Mg6IrAg5 (P2/m, No. 10) / ML-r2SCAN / max. plasma freq.: 6.26 eV
PdPtGaSn (I-4m2, No. 119) / ML-r2SCAN / interband ε_2 at 1.5 eV: 22.5
CaCu2O3 (Cmmm, No. 65), at T = 300 K / ML-r2SCAN / median group velocity v_g of the heat carriers: 3.62 km s⁻¹
C14H12ClNO (P-1) / ML-r2SCAN / r2SCAN band gap without spin-orbit coupling: 2.96 eV
Na4Ca2Tl2AgF17 (Cmcm, No. 63), at T = 300 K / ML-r2SCAN / C_V/V: 2.60 MJ/(m³ K)
TiSbB4 (Immm) / ML-r2SCAN / reflectance at 550 nm: 49.9 %
HgAl2O4 (I-4, No. 82) / ML-r2SCAN+rVV10 / c_v at 298 K: 0.386 kJ/(kg K)
Mg8Rh4B (Fd-3m, No. 227) / ML-r2SCAN / DOS at E_F: 0.413 per eV per atom
CuSi3O6 (Cmmm, No. 65) / ML-r2SCAN+U / Curie–Weiss temperature: -10 K
Nb4V2Pa5 (Ibam) / ML-r2SCAN / elastic stiffness C66: 36.9 GPa
Zn2Ge3O8 (R3m, No. 160) / ML-r2SCANh / magnetization M: 0.000 μB/atom
CaLaBiScO6 (Pc, No. 7), at T = 300 K / ML-r2SCAN+U / coherences' conductivity κ_C as a percentage of total lattice thermal conductivity: 22.8